Machine-learning estimates for possibly hypothetical materials

ML-DFT (r2SCAN) gives rhombohedral Ti₃Mn₂Ga₂N₄ (R3m) a plasma frequency of 2.56 eV.
ML-r²SCAN with HSE06 band edges predicts that praseodymium substituting for barium in orthorhombic BaGa₄O₇ (Pnma) (at the chemical potential limit most favorable to the defect) (remark: further charges may be stable) has a formation energy with Fermi level in mid gap of -0.42 eV.
ML-HSE06+SOC gives an InP/In₀.₆₂₅Ga₀.₃₇₅As₀.₃₇₅P₀.₆₂₅ heterostructure, strained to GaSb (001) (remark: this method failed a lab check) an electron barrier from the first layer into the second of -0.13 eV.
ML-r²SCAN+rVV10 predicts that amorphous Co62Hf31Y7 oxide (remark: a learned potential made the glass) has a Young's modulus of 120 GPa.
ML-DFT (r2SCAN) predicts that tetragonal LuVRh₂SbAs (P-4m2) has a bulk modulus of 143 GPa.
ML-DFT (r2SCAN) gives amorphous 87.6SiO₂·12.4La₂O₃ (remark: a learned potential made the glass) a formation energy of -3.09 eV/atom.
ML-DFT (r2SCAN) predicts that a LaZn₅/Ga₂AsSb(001) stack has an interface energy of 0.07 J/m².
ML-r²SCAN+rVV10 with HSE06 band edges gives 1L BiOCl supported on NbC(100) (remark: this method failed a lab check) an electron barrier of -0.45 eV.
ML-DFT (r2SCAN) predicts that monoclinic Mg₃In(BO₃)₂ (C2/m) has a bulk modulus of 101 GPa.
ML-DFT (r2SCAN) predicts that rhombohedral Cs₂Cd(SeO₃)₂ (R-3m) has an electronic permittivity of 3.13.
ML-DFT (r2SCAN) predicts that a PtTe/GaN(000-1) stack has an interface energy of 1.36 J/m².
ML-DFT (r2SCAN) predicts that the (001) facet of tetragonal MnFe₂Rh (I4/mmm) has a work function of 4.20 eV.
ML-r²SCAN+U+rVV10 gives Co(HSeS3)2·2H2O (P21/c) (remark: without LO-TO splitting) a highest zone-center phonon frequency of 3547 cm⁻¹.
ML-r²SCAN+rVV10 gives Ba₂PCl(10-14)/hexagonal MoTe₂(0001) (remark: this method failed a lab check) a work of separation of 0.42 J/m².
ML-DFT (r2SCAN) gives the (001) facet of tetragonal NiPdRh₆ (P4mm) a work function of 4.85 eV.
ML-DFT (r2SCAN) gives amorphous Ni₇₂Cu₂₂Mo₆ (remark: a learned potential made the glass; the modulus is about 15% above a fully relaxed glass's) a Young's modulus of 122 GPa.
ML-r²SCAN+rVV10 predicts that the (100) surface of SbBrF2 (P21) has a surface energy of 0.17 J/m².
ML-DFT (r2SCAN) predicts that the (100) surface of YB2C2 (P4/mbm) has a work function of 2.83 eV.
ML-HSE06, on the structure from r²SCAN predicts that orthorhombic Mg₂ZnO₃ (Immm) has an electronic permittivity in HSE06 of 3.34.
ML-r²SCAN+rVV10 gives amorphous 57.9HfO₂·31.6ZrO₂·5.3Al₂O₃·5.3SiO₂ (remark: a learned potential made the glass) a density of 7.43 g/cm³.
ML-r²SCAN+rVV10 gives P42/nmc ZrO2(001) on Pm-3m SrTiO3(100), fit 3 (remark: this method failed a lab check) a work of separation of 1.50 J/m².
ML-DFT (r2SCAN) gives Ba4SnN4 (Aea2) a mean electron effective mass of 0.60 electron masses.
ML-DFT (r2SCAN) gives amorphous 60SiO₂·25Ta₂O₅·15TiO₂ (remark: a learned potential made the glass) an estimated gap with tail states of 3.61 eV.
ML-r²SCAN+rVV10 with HSE06 band edges predicts that Si(110) with a Bi₂MoO₆(110) overlayer has a valence offset (film less substrate) of -2.37 eV.
ML-DFT (r2SCAN) gives a dilute Si solute in Cu (Fm-3m) a heat of solution from its element of -0.22 eV.
ML-DFT (r2SCAN) predicts that the (31-1) facet of monoclinic Sc₅Hf₂B₁₃ (Pm) has a surface energy of 2.41 J/m².
ML-r²SCAN+rVV10, averaged at 300 K gives trigonal LaGaTeO₆ (P321) a mean hole mass of 7.4 mₑ.
ML-r²SCAN+U predicts that tetragonal Ba₃₀NiMnO₃₂ (P4/mmm) has a hole mass of 6.7 m_e.
ML-DFT (r2SCAN) gives an isolated Al solute atom in hexagonal Ti (P6₃/mmc) a heat of solution from its element of -1.01 eV.
ML-DFT (r2SCAN) predicts that amorphous 63.9SiO₂·22.4Y₂O₃·13.6La₂O₃ (remark: a learned potential made the glass) has an estimated gap with tail states of 4.55 eV.
ML-DFT (r2SCAN) gives orthorhombic Ra₃Sr₂Ge₅C₅ (Cmcm) an estimated band gap of 0.00 eV.
ML-r²SCAN+rVV10 with HSE06 band edges predicts that Co₂FeAl(100) on a RbLaO₂(10-14) substrate (remark: this method failed a lab check) has an electron barrier of 1.30 eV.